Surrogate-model predictions

{"formula": "film of Fm-3m Co (110) on Pm-3m LaSn3 (110)", "xc": "estimated r2SCAN+rVV10", "work of separation W_sep [J m-2]": 3.1}